Estimates, from a fitted model

Table. ML-estimated Debye characteristic temperature [K].
TiMnSi = 565
MnSmSr2O6 = 439
SnAsO = 276
Rh2Sn2Pr = 247
PtSb0.9Sn1.1 = 249
AlCu2Ca2 = 303
Mo0.72Re0.28 = 403
Se0.7O0.3 = 169
HfTiGe = 346
PdW2C = 353
LuPtSi = 269
BPd2In = 263
CaP12Ru4 = 584
CsScTa2H2S8 = 206
BaP2S2 = 249
SrGe4 = 267